Calculated results with some random noise added

According to approximate HSE06, the C_O-Ta_Hf pair in HfZrO4 (space group Pc) (an ordered alloy) (remark: some electrons of C_O–Ta_Hf(-5) may be the host's own; some electrons of Ta_Hf(-3) may be the host's own) has a binding energy (positive if they attract) (C_O(-2) + Ta_Hf(-3) → C_O–Ta_Hf(-5)) of -0.03 eV.
According to approximate HSE06, an As atom occupying a Si site paired with C at a Si site in 4H-SiC (space group P63mc) has a binding energy of the neutral pair of 0.54 eV.
At the approximate HSE06 level, a complex of substitutional Ge on the C sublattice and interstitial C in diamond shows a complex binding energy with E_F at the valence band's top of 1.14 eV.
At the approximate HSE06 level, a Si_In substitution paired with substitutional zinc on the indium sublattice in bixbyite In2O3 shows a binding energy (positive if they attract) (between neutral defects) of 3.08 eV.
At the approximate HSE06 level, Sr replacing a Hf atom beside a Sr atom occupying a Hf site in polar orthorhombic HfO2 shows a binding energy with pair and constituents neutral of 0.25 eV.
According to approximate HSE06, a nearest-neighbor pair of a V_B vacancy and C substituting for N in BN (space group F-43m) (remark: C_N–v_B(-3) may not be converged; C_N–v_B can rearrange into a lower defect) has a binding energy of the pair in charge state -3 of -0.82 eV.
At the approximate HSE06 level, the nearest-neighbour pair of substitutional La on the Hf site and La on the Hf sublattice in hafnon (HfSiO4) shows a binding energy evaluated at the conduction band's bottom of -0.33 eV.
At the approximate HSE06 level, Sc at a site normally held by Ga with substitutional C on the N site as its nearest neighbour in wurtzite GaN (space group P63mc) shows a pair binding energy (C_N(0) + Sc_Ga(0) → C_N–Sc_Ga(0)) of 0.21 eV.
According to approximate HSE06, Cu occupying one Ga site as a nearest neighbour of the B-on-Ga substitution in zinc-blende GaAs has an energy lowering upon pairing, B_Ga(0) + Cu_Ga(-2) → B_Ga–Cu_Ga(-2) of -0.1 eV.
At the approximate HSE06 level, a Cu_i interstitial beside N substituting for O in α-quartz SiO2 (remark: the host may rearrange around N_O–Cu_i(-2); the host may rearrange around Cu_i(-1)) shows a Fermi-level-dependent binding energy at the conduction band's bottom of 0.5 eV.
According to approximate HSE06, a nearest-neighbor pair of substitutional Be on the Ga sublattice and substitutional Be on the Ga sublattice in monoclinic Ga2O3 has an energy released by the reaction Be_Ga(-1) + Be_Ga(0) → Be_Ga–Be_Ga(-1) of 0.31 eV.